Estimated by a model fitted to DFT

ML-predicted r²SCAN+rVV10 run on rhombohedral LiPb(10-11) on top of β-Li3Sb(100) (remark: this method failed a lab check: work of separation) finished: W_sep = 0.93 J/m²
ML-predicted r²SCAN+rVV10 run on FeB-type ZrSi(111) with a Hf(0001) overlayer (remark: this method has passed no lab check, and failed one on pairs that react) finished: W_sep = 3.45 J/m²
ML-predicted r²SCAN+rVV10 run on Pm-3m ScPt3(100) on Fm-3m NaI(100) (remark: this method failed a lab check: work of separation) finished: W_sep = 0.81 J/m²
ML-predicted r²SCAN+rVV10 run on hexagonal YSF(0001) on top of trigonal Mg3Sb2(10-11) finished: W_sep = 0.78 J/m²
ML-predicted r²SCAN+rVV10 run on MnP-type NiGe(011) with a Ba(110) overlayer (remark: this method has passed no lab check, and failed one on pairs that react) finished: W_sep = 2.09 J/m²
ML-predicted r²SCAN+rVV10 run on cubic BaS(100) on top of tetragonal AgTaF6(001) finished: W_sep = 0.9 J/m²
ML-predicted r²SCAN+rVV10 run on α-CaF2(111) on top of rhombohedral AgInO2(01-12) finished: W_sep = 0.71 J/m²
ML-predicted r²SCAN+rVV10 run on hexagonal NbN(10-11) on top of body-centered cubic Na(100) finished: W_sep = 1.08 J/m²
ML-predicted r²SCAN+rVV10 run on tetragonal NbAs(001) on top of rhombohedral Ni3C(10-14) finished: W_sep = 4.85 J/m²
ML-predicted r²SCAN+rVV10 run on trigonal BaMg2Sb2(0001) on top of hexagonal MoS2(0001) finished: W_sep = 0.39 J/m²
ML-predicted r²SCAN+rVV10 run on cubic ScS(100) on top of hexagonal YSi2(10-10) finished: W_sep = 1.09 J/m²
ML-predicted r²SCAN+rVV10 run on pyrite CoS2(100) on top of orthorhombic Bi2GeO5(110) (remark: this method failed a lab check: work of separation) finished: W_sep = 0.45 J/m²
ML-predicted r²SCAN+rVV10 run on hexagonal MnBi(10-10) on top of cubic TiN(100) finished: W_sep = 0.75 J/m²
ML-predicted r²SCAN+rVV10 run on tetragonal PtS(101) on top of monoclinic Ag2ZnSiO4(010) finished: W_sep = 1.25 J/m²
ML-predicted r²SCAN+rVV10 run on cubic LaPd3(100) on top of antiferroelectric PbZrO3(001) (remark: this method failed a lab check: work of separation) finished: W_sep = 2.35 J/m²
ML-predicted r²SCAN+rVV10 run on tetragonal Zr3Te(110) on top of hexagonal YSi2(10-10) finished: W_sep = 3.28 J/m²
ML-predicted r²SCAN+rVV10 run on β-Co(110) on top of tetragonal ZrSiSe(001) finished: W_sep = 1.46 J/m²
ML-predicted r²SCAN+rVV10 run on hexagonal Sr(10-10) on top of cubic FeNi3(111) finished: W_sep = 2.29 J/m²
ML-predicted r²SCAN+rVV10 run on MgCu2-type YNi2(100) on top of monoclinic HfZrO4(001) [ferroelectric hafnia (100)] (remark: this method failed a lab check: work of separation) finished: W_sep = 2.47 J/m²
ML-predicted r²SCAN+rVV10 run on hexagonal ZrNi3(0001) on top of tetragonal SnO(001) (remark: this method failed a lab check: work of separation) finished: W_sep = 1.72 J/m²
ML-predicted r²SCAN+rVV10 run on R-3c NdAlO3(0001) on P63mc GaN(10-10) finished: W_sep = 1.77 J/m²
ML-predicted r²SCAN+rVV10 run on defect chalcopyrite ZnAl2Se4(100) on top of tetragonal SnO(001) finished: W_sep = 0.23 J/m²
ML-predicted r²SCAN+rVV10 run on antifluorite Rh2P(111) on top of cubic TmAu(110) finished: W_sep = 3.21 J/m²
ML-predicted r²SCAN+rVV10 run on Fm-3m Rh(100) on I-4 Ti3Ge(110) finished: W_sep = 5.04 J/m²